{"formula": "amorphous Ni71Hf17Mg12", "xc": "ML-DFT-r2SCAN", "remark": "a learned potential made the glass", "formation energy [eV/atom]": -0.22}
{"formula": "Mo3Si/6H-SiC(0001) contact", "xc": "ML-DFT-r2SCAN", "interface energy [J/m²]": 2.26}
{"formula": "amorphous 55.1SiO2·23.2Ta2O5·21.7La2O3", "xc": "ML-DFT-r2SCAN", "remark": "a learned potential made the glass", "formation energy [eV/atom]": -3.20}
{"formula": "FeIrTiZn", "sg": "I-4m2", "xc": "ML-DFT-r2SCAN", "predicted band gap [eV]": 0.00}
{"formula": "Au3Cl4Cs8", "sg": "C2/m", "xc": "ML-r2SCAN+rVV10", "formation energy [eV per atom]": -1.28}
{"formula": "F7SbSr", "sg": "P-1", "xc": "ML-DFT-HSE06", "electronic permittivity": 2.11}
{"formula": "film of Na2Se(110) [Fm-3m] on ZrO2(001) [P4_2/nmc]", "xc": "ML-r2SCAN+rVV10", "remark": "this method failed a lab check", "work of separation [J/m²]": 0.72}
{"formula": "Rh5Nb4As", "sg": "P4/mmm", "xc": "ML-DFT-r2SCAN", "shear modulus [GPa]": 94}
{"formula": "single-layer PtSe2 contacted by RuAl(110)", "xc": "ML-r2SCAN+rVV10 with HSE06 band edges", "remark": "this method failed a lab check", "electron barrier [eV]": 1.11}
{"formula": "monolayer MoSi2N4 on AuAl2(111)", "xc": "ML-r2SCAN+rVV10", "unrelaxed work of separation [J/m²]": 0.30}
{"formula": "TiCo3/diamond(100) contact", "xc": "ML-r2SCAN with HSE06 band edges", "remark": "this method failed a lab check", "electron barrier [eV]": 4.08}
{"formula": "CsInO2", "sg": "Pna2_1", "xc": "ML-DFT-r2SCAN", "predicted band gap [eV]": 2.54}
{"formula": "Ta2MnAl3", "sg": "R-3m", "case": "(12-32) surface", "xc": "ML-DFT-r2SCAN", "surface energy [J/m²]": 2.31}
{"formula": "C15H16Cl2O2Ti", "sg": "P-1", "xc": "ML-DFT-HSE06", "predicted band gap [eV]": 3.46}
{"formula": "Ca6LaN7Nb2", "sg": "Cmcm", "case": "Ca_Nb–Nb_Ca double antisite, charge: 0", "xc": "ML-DFT-r2SCAN", "energy to exchange two nearby atoms [eV]": 2.77}
{"formula": "Bi4Pd3", "sg": "C2/m", "xc": "ML-DFT-PBEsol", "predicted band gap [eV]": 0.00}
{"formula": "Cs(NH3)2NH2", "sg": "C2221", "xc": "ML-r2SCAN+rVV10", "remark": "without LO-TO splitting", "highest zone-center phonon frequency [cm⁻¹]": 3574}
{"formula": "Zr(0001) on ZrO2(111) (baddeleyite structure)", "xc": "ML-r2SCAN+rVV10 with HSE06 band edges", "electron barrier [eV]": 0.90}
{"formula": "Ag3PS4(010) [Pmn2_1]/Ag2GeS3(100) [Cmc2_1] heterojunction", "xc": "ML-r2SCAN+rVV10 with HSE06 band edges", "valence offset (film less substrate) [eV]": 0.10}
{"formula": "CoCu3P12Si8", "sg": "Cm", "xc": "ML-DFT-r2SCAN", "formation energy [eV per atom]": -0.22}
{"formula": "CaSc2Te4", "sg": "P2/m", "xc": "ML-DFT-HSE06", "electronic permittivity": 8.2}
{"formula": "DyHO", "sg": "R-3m", "xc": "ML-DFT-r2SCAN", "electronic permittivity by r2SCAN": 4.50}
{"formula": "interface of β-Al0.75Ga1.25O3 with β-Al0.5In0.25Ga1.25O3, (010) orientation, at the in-plane lattice constant of β-Al0.25Ga1.75O3", "xc": "an ML model of a dielectric-dependent hybrid with spin–orbit coupling", "remark": "this method failed a lab check", "hole barrier from the first layer into the second [eV]": -0.09}
{"formula": "InAs/a-Ta0.7Si0.3O2.35 interface", "xc": "ML-r2SCAN with hybrid band edges", "remark": "a learned potential made the glass; this method failed a lab check", "electron barrier [eV]": 2.83}
{"formula": "interface of In0.6875Al0.3125As with InAs0.1875P0.8125, (110) orientation, at the in-plane lattice constant of Ge", "xc": "ML-HSE06 with spin–orbit coupling", "remark": "this method failed a lab check", "hole barrier from the first layer into the second [eV]": 0.24}
{"formula": "Ba3MnN3", "sg": "P6_3/m", "case": "neutral vacant Ba site, in the barium-rich limit", "xc": "ML-DFT-r2SCAN", "formation energy [eV]": 1.94}
{"formula": "amorphous 29.9Ga2O3·36.4TiO2·28.6MgO·5.2SiO2", "xc": "an ML model of a learned potential", "density [g/cm³]": 4.03}
{"formula": "amorphous Si0.73B0.22La0.05O0.746N0.746", "xc": "ML-r2SCAN with HSE06's shift", "remark": "a learned potential made the glass; this method failed a lab check", "predicted Tauc gap [eV]": 4.99}
{"formula": "GaIn3N4", "sg": "Cm", "case": "O at the N position", "xc": "ML-DFT-HSE06", "remark": "further charges may be stable", "transition level above valence band (+1/0) [eV]": 0.98}
{"formula": "amorphous 52Y2O3·48Sc2O3", "xc": "ML-r2SCAN+rVV10", "remark": "a learned potential made the glass", "Young's modulus [GPa]": 123}
{"formula": "bilayer InTe2", "xc": "ML-r2SCAN+rVV10", "remark": "this method failed a lab check", "work of separation [J/m²]": 0.337}
{"formula": "Ag3Ca4O4Sr", "sg": "R3m", "xc": "ML-r2SCAN, quasi-harmonic to first order", "mean linear thermal expansion at 300 K by r2SCAN [10⁻⁶/K]": 15.5}